Estimates for ideal, clean interfaces

1. F-43m cadmium telluride (110) on top of R-3m NaInS2(10-14): ML-predicted r²SCAN+rVV10 separation work 0.3 J/m2